Machine-learning estimates for real and hypothetical materials (not first-principles results):

With ML-r2SCAN+rVV10, we obtain for amorphous Sn64As3Ca8Se25 (remark: a learned potential made the glass) a Young's modulus (Y) of 37.8 GPa. Calculations on amorphous 72HfO$_{2}$-7.5Al$_{2}$O$_{3}$-12.9ZrO$_{2}$-7.5SiO$_{2}$ (mol%) with ML-r2SCAN+rVV10 (remark: a learned potential made the glass) yield a Young's modulus (Y) of 144 GPa. With ML-r2SCAN+rVV10, we obtain for amorphous Ga$_{20}$S$_{22}$Se$_{58}$ (remark: a learned potential made the glass) a Young's modulus (Y) of 18.6 GPa. Calculations on amorphous 42HfO$_{2}$-32GeO$_{2}$-26SiO$_{2}$ (mol%) with ML-r2SCAN+rVV10 (remark: a learned potential made the glass) yield a Young's modulus (Y) of 85 GPa. Calculations on amorphous 68.4SiO$_{2}$-18.4Bi$_{2}$O$_{3}$-13.2P$_{2}$O$_{5}$ (mol%) with ML-r2SCAN+rVV10 (remark: a learned potential made the glass) yield a Young's modulus (Y) of 53 GPa. Calculations on amorphous Ge$_{28}$Si$_{12}$Te$_{60}$ with ML-r2SCAN+rVV10 (remark: a learned potential made the glass) yield a Young's modulus (Y) of 22.1 GPa. With ML-r2SCAN+rVV10, we obtain for amorphous Ge$_{17}$Te$_{8}$As$_{6}$Se$_{69}$ (remark: a learned potential made the glass) a Young's modulus (Y) of 13.7 GPa. Calculations on amorphous C$_{44}$Hf$_{49}$H$_{7}$ (ρ = 2.234 g/cm³) with ML-r2SCAN+rVV10 (remark: a learned potential made the glass) yield a Young's modulus (Y) of 182 GPa. With ML-DFT (r2SCAN), we obtain for amorphous Ni44Y17Co30B9 (remark: a learned potential made the glass; the modulus is about 15% above a fully relaxed glass's) a Young's modulus (Y) of 99 GPa. With ML-r2SCAN+rVV10, we obtain for amorphous B58Sr22Al20 oxide (remark: a learned potential made the glass) a Young's modulus (Y) of 54 GPa. Calculations on amorphous La81Si14Sc5 oxynitride with 14% N with ML-r2SCAN+rVV10 (remark: a learned potential made the glass) yield a Young's modulus (Y) of 80 GPa. With ML-r2SCAN+rVV10, we obtain for amorphous Si45B28Ge18Ba9 oxide (remark: a learned potential made the glass) a Young's modulus (Y) of 45.8 GPa.